Machine-learning estimates, not calculations

| crystal | space group | system | functional | result |
|---|---|---|---|---|
| baddeleyite (ZrO2) | - | Cd at a site normally held by Zr with F at an interstitial site as its nearest neighbour | ML-HSE06 | association energy for Cd_Zr(-2) + F_i(-1) → Cd_Zr–F_i(-3) -0.06 eV |
| GaN | P63mc | Fe migration by the interstitial mechanism, wurtzite, charge +3 | estimated HSE06 | migration barrier 1.59 eV |